Machine-learning estimates, not calculations

Compound & Theory & Remark & Result \\
\hline
tetragonal Zr2Ni(101) covered by oP10-CrB4(100) & ML-predicted r2SCAN+rVV10 & - & ideal work of separation (W_sep) 5.18 J/m^2 \\
Pt(111)/V-terminated SrVO3(001) (cubic perovskite type) stack & ML-predicted r2SCAN+rVV10 & this method has passed no lab check, and failed one on pairs that react & separation work 1.6 J/m^2 \\
cubic ZnSe(111)A covered by trigonal CaZn2P2(0001) & ML-predicted r2SCAN+rVV10 & - & ideal work of separation (W_sep) 0.86 J/m^2 \\
orthorhombic LaFeO3(100) covered by cubic CoAl2O4(110) & ML-predicted r2SCAN+rVV10 & - & ideal work of separation (W_sep) 3.06 J/m^2 \\
orthorhombic PtSi(100) covered by orthorhombic PdGe(101) & ML-predicted r2SCAN+rVV10 & - & ideal work of separation (W_sep) 2.48 J/m^2 \\
cubic AlAs(100) covered by tetragonal BiOF(001) & ML-predicted r2SCAN+rVV10 & - & ideal work of separation (W_sep) 0.79 J/m^2 \\
tetragonal TiSb2(110) covered by hexagonal YCu5(10-10) & ML-predicted r2SCAN+rVV10 & - & ideal work of separation (W_sep) 2.24 J/m^2 \\
P-3m1 Ta2C(01-11) on I4/mmm Ba4As2O(101) & ML-predicted r2SCAN+rVV10 & this method failed a lab check: work of separation & ideal work of separation (W_sep) 1.14 J/m^2 \\